Machine-learning estimates, not calculations

formula; theory; remark; work of separation [J/m²]
Ce(001) on OsB2(210) (ruthenium diboride structure); estimated r2SCAN+rVV10; this method has passed no lab check, and failed one on pairs that react; 3.8